Surrogate-model predictions for materials that may not exist

crystal & functional & remark & static dielectric constant \\
\hline
amorphous Ge14Si6Lu67S13 & ML-r²SCAN & a learned potential made the glass & 16.4 \\
amorphous 48TeO2·46HfO2·6SiO2 & ML-r²SCAN & a learned potential made the glass & 15.9 \\
amorphous 62.1SiO2·23.4K2O·14.5B2O3 & ML-r²SCAN & a learned potential made the glass & 5.50 \\
amorphous Sn39Si32In29 oxide & ML-r²SCAN & a learned potential made the glass & 11.1 \\
amorphous Ta90Ga10 oxide & ML-r²SCAN & a learned potential made the glass & 17.5 \\
amorphous 63ZnO·37MgO & ML-r²SCAN & a learned potential made the glass & 11.0 \\
amorphous Lu60Al40 oxide & ML-r²SCAN & a learned potential made the glass & 12.6 \\
amorphous 83.5ZrO2·9.9Al2O3·6.6HfO2 & ML-r²SCAN & a learned potential made the glass & 21.2 \\